ML estimates (not first-principles results):

[ML-r2SCAN+rVV10] triclinic Sr₂La₃Zn₆In₃Se₂₁ (space group P1̄, #2) (remark: without LO-TO splitting): highest-frequency Γ mode without LO–TO splitting = 272 cm^-1
[ML-r2SCAN with HSE06's shift] amorphous Nb55Ta45 oxide (remark: a learned potential made the glass; this method failed a lab check): estimated Tauc gap = 4.3 eV
[ML-HSE06 with spin–orbit coupling] AlGaP (Al content 81.25%)–In₀.₉₃₇₅Ga₀.₀₆₂₅As₀.₁₂₅P₀.₈₇₅ heterointerface, strained to AlAs₀.₂₅P₀.₇₅ (001) (remark: this method failed a lab check): conduction band lineup (In₀.₉₃₇₅Ga₀.₀₆₂₅As₀.₁₂₅P₀.₈₇₅ measured from Al₀.₈₁₂₅Ga₀.₁₈₇₅P) = 0.0 eV
[ML-DFT (r2SCAN)] Rh(Ca) alloy at 600 K: Gibbs free energy of grain boundary segregation = -1.2 eV
[ML-DFT (r2SCAN)] Zr4Ga3 (space group I4/mmm): plasma frequency = 3.6 eV
[ML-DFT (r2SCAN)] orthorhombic Pd₅Ru₆Zn (space group Immm, #71): bulk modulus K = 232 GPa
[ML-HSE06 with spin–orbit coupling] Al0.1875Ga0.8125As/Al0.375Ga0.625As0.875P0.125 on GaAs0.875Sb0.125(001) (remark: this method failed a lab check): conduction band lineup (Al₀.₃₇₅Ga₀.₆₂₅As₀.₈₇₅P₀.₁₂₅ measured from Al₀.₁₈₇₅Ga₀.₈₁₂₅As) = 0.2 eV
[ML-r2SCAN+D3] a-Ge₂₅Te₇₅ (at.%) (remark: a learned potential made the glass): energy of formation per atom = 0.1 eV atom⁻¹
[ML-DFT (r2SCAN)] Nd7Lu2Zn8As7O11 (space group P-1): bulk modulus K = 92 GPa
[ML-r2SCAN0] orthorhombic Mg₂Si₁₃C₁₃ (space group Pbam, #55): estimated bandgap = 3.3 eV
[ML-DFT (r2SCAN)] orthorhombic Mg₂InAlO₅ (space group Pmn2₁, #31): estimated bandgap = 3.1 eV
[ML-r2SCAN+rVV10] monolayer MoSe2 on PtTe2: rigid work of separation = 0.3 J m⁻²